Estimates for ideal, clean interfaces

monoclinic Ba3As14(010) deposited on cubic cadmium sulfide (110) by ML-r2SCAN+rVV10 => work of separation W_sep 0.43 J/m^2
cubic iron monosilicide (110) deposited on cubic Mg3NF3(100) by ML-r2SCAN+rVV10 => work of separation W_sep 1.31 J/m^2
B3 beryllium telluride (110) deposited on tetragonal tin dioxide (100) by ML-r2SCAN+rVV10 => work of separation W_sep 1 J/m^2
hexagonal LaGa2(10-12) deposited on cubic TmAu(111) by ML-r2SCAN+rVV10 => work of separation W_sep 2.29 J/m^2
Fm-3m LaH2(111) on R-3c NdAlO3(0001) by ML-r2SCAN+rVV10 (remark: this method failed a lab check: work of separation) => work of separation W_sep 1.21 J/m^2
monoclinic Co2Al9(101) deposited on hexagonal chromium antimonide (10-10) by ML-r2SCAN+rVV10 => work of separation W_sep 1.81 J/m^2
cubic scandium trialuminide (111) deposited on cubic rubidium selenide (111) by ML-r2SCAN+rVV10 (remark: this method failed a lab check: work of separation) => work of separation W_sep 0.57 J/m^2
C15 PrPt2(111) deposited on cubic argon(100) by ML-r2SCAN+rVV10 (remark: this method failed a lab check: work of separation) => work of separation W_sep 0.32 J/m^2
cubic cobalt aluminate (100) deposited on orthorhombic strontium pyroniobate (010) by ML-r2SCAN+rVV10 => work of separation W_sep 1.04 J/m^2
Fm-3m HgPo(100) on Fm-3m ZrN(100) by ML-r2SCAN+rVV10 => work of separation W_sep 1.81 J/m^2
cadmium fluoride (111)/CuAu(101) interface by ML-r2SCAN+rVV10 (remark: this method failed a lab check: a work of adhesion's change between two substrates) => work of separation W_sep 0.73 J/m^2
hexagonal Mn5Ge3(10-10) deposited on cubic lead sulfide (100) by ML-r2SCAN+rVV10 (remark: this method failed a lab check: work of separation) => work of separation W_sep 1.01 J/m^2